tetragonal Bi₂Ge₂Te (space group I4₁/amd), (105) face by ML-r2SCAN+rVV10 → surface energy per unit area 0.47 J m⁻²
interface between Mo₃Be and a-HfO₂ by ML-r²SCAN (remark: a learned potential made the glass; this method failed a lab check) → eWF 3.84 eV
a-Hf₀.₆₁Ta₀.₁₆Al₀.₁₄La₀.₀₉O₁.₉₆₅ by ML-r2SCAN+rVV10 (remark: a learned potential made the glass) → formation energy E_f -3.57 eV atom⁻¹
PtO2 (space group Pbcn), (110) surface by ML-r²SCAN → surface energy per unit area 1.66 J m⁻²
Ag(111)/ML PdS₂ junction by ML-r2SCAN+rVV10 with HSE06 band edges (remark: this method failed a lab check) → Schottky barrier to the conduction band 0.44 eV
interface between Na(110) and MoC(101̄1) (tungsten carbide structure) by ML-r2SCAN+rVV10 (remark: this method failed a lab check) → W_sep 1.22 J m⁻²
bilayer HgIn2S4 (group 186) by ML-r2SCAN+rVV10 (remark: this method failed a lab check) → work of separation W_sep 0.439 J m⁻²
Ca (space group Im-3m), dilute Au solute by ML-r²SCAN → dissolution energy from the elemental solute -0.92 eV
a-AlHfOxNy (Al:Hf = 61:39, O:N = 75:25) by ML-r2SCAN with HSE06's shift (remark: a learned potential made the glass; this method failed a lab check) → predicted band gap energy by the Tauc method 4.29 eV
tetragonal Ba₂La₂CuMnO₈ (space group P4/mmm) by ML-r2SCAN+U → E_f -2.82 eV atom⁻¹
RbLaS₂(101̄4) (R3̄m)/Cu₂O(110) (Pn3̄m), fit 2 by ML-r2SCAN+rVV10 with HSE06 band edges → hole barrier from RbLaS₂ into Cu₂O -1.03 eV
P-4m2 InGaSb2(100) [zincblende (110)] on R-3 Ba2BiSbO6(01-12) by ML-r2SCAN+rVV10 with HSE06 band edges → hole barrier from InGaSb₂ into Ba₂BiSbO₆ 1.39 eV
monoclinic La₅V₂Ge₃Sb₇Au₂ (space group Cm) by ML-r²SCAN → plasma energy 2.26 eV
hexagonal Sr₂Hf₄Zr₃Sc₄Zn₂N₁₅ (space group P6̄m2), (101̄0) face by ML-r²SCAN → WF 2.73 eV
interface between Nb(110) and BeO(101̄0) (wurtzite structure) by ML-r2SCAN+rVV10 with HSE06 band edges → Schottky barrier to the conduction band 4.82 eV
SrIn3Sb3S11 (space group R3) by ML-r²SCAN → electron effective mass m* 1.04 m_0
CaGe₂ contact on 4H-SiC(0001) by ML-r2SCAN with HSE06 band edges (remark: this method failed a lab check) → Schottky barrier to the conduction band 1.27 eV
interface of PbTiO₃ with Sr₀.₅Ca₀.₅Hf₀.₂₅Sn₀.₇₅O₃ (substrate: KTaO₃(001)) by an ML model of a dielectric-dependent hybrid+SOC (remark: this method failed a lab check) → electron barrier from PbTiO₃ into Sr₀.₅Ca₀.₅Hf₀.₂₅Sn₀.₇₅O₃ 1.38 eV
HfPt₃ contact on SiGe(100) by ML-r²SCAN → specific interface energy γi 0.73 J m⁻²
Tb(101̄1) (P6₃/mmc) on ZnSb₂O₆(101) (P4₂/mnm) by ML-r2SCAN+rVV10 with HSE06 band edges (remark: this method failed a lab check; 4f levels left out) → Schottky barrier to the conduction band -0.53 eV
YNiSb(110) (F4̄3m)/KCuO₂(010) (Cmcm), fit 3 by ML-r2SCAN+rVV10 with HSE06 band edges → hole barrier from YNiSb into KCuO₂ 2.52 eV
cubic Y₆Ti₆In₈P₃ (space group Fm3̄m) by ML-r²SCAN → plasma energy 1.39 eV
trigonal Cs₃NaAg₂H₆ (space group P3̄m1) by ML-r2SCAN+rVV10 → effective mass of a hole (m*h) 1.21 m_0
monoclinic BaAsSe₃ (space group P2₁/c), I substituting for Se (ISe) by ML-r2SCAN+rVV10 with HSE06 band edges (remark: further charges may be stable) → charge-state transition level (+/0) referenced to the VBM 1.29 eV
Sn5CoSe (space group P4/mmm), Se migration by the interstitial mechanism, path: the easiest by ML-r2SCAN on a learned potential's paths → migration barrier 0.63 eV
3C-AlN, O substituting for N (ON) by ML-r2SCAN with HSE06 band edges (remark: further charges may be stable) → charge-state transition level (+/0) referenced to the VBM 4.46 eV
monoclinic Cs₃Mn₄TlH₂₄Ir₄ (space group P2₁/m) by ML-r²SCAN → ε_inf 4.58
monoclinic Zr₅C (space group C2/m), (101) face by ML-r²SCAN → WF 3.63 eV
orthorhombic Zr₄N (space group Cmce) by ML-r²SCAN (remark: without LO-TO splitting) → highest Γ-point phonon frequency 537 1/cm
Zr10ZnGa (space group P-3) by ML-r²SCAN → elastic shear modulus 41.7 GPa
monoclinic BiVSiO₆ (space group P2₁/c), neutral vanadium vacancy (Vac_V), vanadium chemical potential at its upper limit by ML-r²SCAN → ΔEf 12.42 eV
AgBiHfTiO6 (space group R3) by ML-HSE06 → predicted VBM–CBM gap 3.92 eV